Predictions of a model fitted to DFT for materials that may not exist (not first-principles results).

Within ML-r2SCAN+rVV10, CsC$_{4}$ONH$_{7}$Cl (C2/m, No. 12) is found to have a vibrational free energy at 100 K of 196 meV/atom. SmWN3 (P21/m) was studied in ML-r2SCAN, where its vibrational free energy at 100 K equals 68 meV/atom. Within ML-r2SCAN, C16H14O4 (P-1) is found to have a vibrational free energy at 100 K of 207 meV/atom. Within ML-r2SCAN, LiSr3TaO6 (C2/c) is found to have a vibrational free energy at 100 K of 51 meV/atom. CoFe$_{3}$Al$_{7}$NbMn (I4/mmm, No. 139) was studied in ML-r2SCAN, where its vibrational free energy at 100 K equals 45 meV/atom. BiNi$_{2}$Ba$_{2}$AsO (I4mm, No. 107) was studied in ML-r2SCAN+rVV10, where its vibrational free energy at 100 K equals 21 meV/atom. CdAgVO4 (Pnma) was studied in ML-r2SCAN, where its vibrational free energy at 100 K equals 55 meV/atom. LiEuPS4 (I41/acd) was studied in ML-r2SCAN, where its vibrational free energy at 100 K equals 42 meV/atom. HfRhSr$_{2}$O$_{6}$ (P2$_{1}$/c, No. 14) was studied in ML-r2SCAN, where its vibrational free energy at 100 K equals 55 meV/atom. Zn3HgTe4 (I-42m) was studied in ML-r2SCAN+rVV10, where its vibrational free energy at 100 K equals 13 meV/atom. Within ML-r2SCAN+U, ZnVCl6 (P-1) is found to have a vibrational free energy at 100 K of 29 meV/atom. Within ML-r2SCAN, PdCr$_{3}$N (P$\bar{4}$m2, No. 115) is found to have a vibrational free energy at 100 K of 45 meV/atom. Ge2Te3 (P-31m) was studied in ML-r2SCAN+rVV10, where its vibrational free energy at 100 K equals 12 meV/atom. AlK$_{3}$Si$_{3}$ (P4/n, No. 85) was studied in ML-r2SCAN, where its vibrational free energy at 100 K equals 29 meV/atom. Within ML-r2SCAN+U, LiMoO$_{5}$As (P$\bar{1}$, No. 2) is found to have a vibrational free energy at 100 K of 72 meV/atom. Within ML-r2SCAN, FeSrBaN$_{2}$ (Pbca, No. 61) is found to have a vibrational free energy at 100 K of 41 meV/atom. Within ML-r2SCAN, In$_{3}$Ti$_{3}$N (Fd$\bar{3}$m, No. 227) is found to have a vibrational free energy at 100 K of 34 meV/atom. UMnRa$_{3}$S$_{6}$ (R$\bar{3}$c, No. 167) was studied in ML-r2SCAN+rVV10, where its vibrational free energy at 100 K equals 22 meV/atom. Ga$_{4}$Pt$_{13}$Cr$_{6}$ (Im$\bar{3}$m, No. 229) was studied in ML-r2SCAN, where its vibrational free energy at 100 K equals 21 meV/atom. Within ML-r2SCAN, BaHg2O2Cl2 (P1) is found to have a vibrational free energy at 100 K of 27 meV/atom. Ac$_{5}$NiS$_{8}$ (P2/m, No. 10) was studied in ML-r2SCAN, where its vibrational free energy at 100 K equals 24 meV/atom. InTl$_{3}$Mn$_{12}$C$_{4}$ (P2$_{1}$/m, No. 11) was studied in ML-r2SCAN, where its vibrational free energy at 100 K equals 40 meV/atom. InSi$_{3}$C$_{3}$N (Pm, No. 6) was studied in ML-r2SCAN, where its vibrational free energy at 100 K equals 99 meV/atom. Within ML-r2SCAN+rVV10, BiCa$_{2}$Ba$_{2}$PO (I4mm, No. 107) is found to have a vibrational free energy at 100 K of 23 meV/atom. Within ML-r2SCAN+U, K2MnF6 (Fm-3m) is found to have a vibrational free energy at 100 K of 46 meV/atom. Within ML-r2SCAN, Ga$_{5}$As$_{3}$Se$_{2}$S (Pmm2, No. 25) is found to have a vibrational free energy at 100 K of 29 meV/atom. Within ML-r2SCAN, CaZnSi2O6 (C2/c) is found to have a vibrational free energy at 100 K of 84 meV/atom. Within ML-r2SCAN+U, BaFe$_{3}$AsO$_{14}$SH$_{6}$ (R3m, No. 160) is found to have a vibrational free energy at 100 K of 129 meV/atom. ZnAg$_{7}$F$_{12}$ (P4$_{2}$/m, No. 84) was studied in ML-r2SCAN+U, where its vibrational free energy at 100 K equals 27 meV/atom. C8H4Li2O4 (P21/c) was studied in ML-r2SCAN+rVV10, where its vibrational free energy at 100 K equals 172 meV/atom. Within ML-r2SCAN+rVV10, K3TeAt (Pm-3m) is found to have a vibrational free energy at 100 K of 3 meV/atom. Within ML-r2SCAN, Cu$_{3}$P$_{2}$O$_{8}$ (P2$_{1}$/c, No. 14) is found to have a vibrational free energy at 100 K of 84 meV/atom.